| Crystal | Space group | Functional | Result |
|---|---|---|---|
| Ag7Mn2Mg2 | C2/m | ML-DFT-r2SCAN | heat of formation -0.05 eV per atom |
| La$_{4}$N$_{3}$S$_{2}$Se$_{2}$ | C2/m | ML-DFT-r2SCAN | ε$_{∞}$ (r2SCAN) 7.09 |